Machine-learning estimates, not calculations

Calculations on Re on the C site paired with a C vacancy in the -2 charge state in SiC (4H) with estimated r2SCAN yield an energy barrier for diffusion (excluding formation) of 3.66 eV. With surrogate r2SCAN, we obtain for migration of interstitial Ta in LaAlO3 (R-3c) (rhombohedral, charge +1) a diffusion barrier of 1.56 eV. Calculations on substitutional Ti on the Be sublattice diffusing with a Be vacancy, q = -2 in BeO (P63mc) (wurtzite) with ML-estimated r2SCAN yield a rate-limiting migration barrier of 2.36 eV. Calculations on the Co interstitial in the +2 charge state in HfO2 (polar orthorhombic) with ML-predicted HSE06 yield a hopping barrier for long-range diffusion of 2.76 eV. With ML-estimated HSE06, we obtain for Cr on interstitial sites with charge +2 in MgO (rock-salt) a migration barrier of 0.81 eV. With surrogate HSE06, we obtain for zirconium hopping via vacancies in BAs (F-43m) (zinc-blende, on B's site, paired with a vacancy of B, charge 0) an activation energy for migration of 3.97 eV. With ML-estimated r2SCAN, we obtain for C_int carrying total charge +2 in rhombohedral YOF an activation energy for migration of 1.24 eV. With estimated r2SCAN, we obtain for mobile interstitial Cr in the +1 charge state in CdTe (F-43m) (zinc-blende) a diffusion barrier of 0.49 eV.